Estimates, from a fitted model

# ML-estimated band gap [electron volts]
Ge4Ag10O13: 1.75
Na2In1.94Ga0.06SiS6: 3.31
Cu₃Zr₄CaO₁₂: 2.10
cubic Rb₂Pt₀.₃Pd₀.₇I₆ (#225): 1.05
BaZnSO₀.₉₅Cl₀.₀₅: 3.76
TmSbPt: 0.14
InCuSe₀.₃₆S₁.₆₄: 1.35
GaN₀.₈₅O₀.₁₅: 3.16
MgNd2MnS5: 1.91
Cr2AgAsSe2: 0.55
CuGa0.1In0.9Te2: 1.02
ordered K₀.₅Cs₀.₅Cl: 8.18
orthorhombic La₀.₉₉Ce₀.₀₁P₃O₉ (#20): 7.97
Cd₇C₂N₆: 1.83
MoS₀.₉₆O₀.₀₄Se: 1.66
NaYb₀.₉₆Ce₀.₀₄O₂: 4.40
monoclinic Mo₄La₂O₁₅ (#14): 3.71
Bi₆S₄N₂Cl₂O₂₉: 3.85
Sr₀.₈Ca₁.₂Ru₂O₇: 0.25
RbCaI3: 4.98
GaRbSi₂S₆: 3.66
CsGdZnTe₂.₆₅Se₀.₃₅: 2.10
ZnC₁₂N₄Cl₂: 3.63
SmKCs₂Cl₆: 6.32
CeRhO3: 1.32
Ba₇S₅Se₂: 3.52
orthorhombic Y₀.₇₅Nd₀.₂₅InTe₃ (#36): 0.89
Rb₂Sb₃SeO₄F₉: 3.77
Na₂GeSnSe₄: 1.79
BaSiH2O4: 6.88
SbN₀.₉B₀.₁O: 2.52
KYS3: 2.63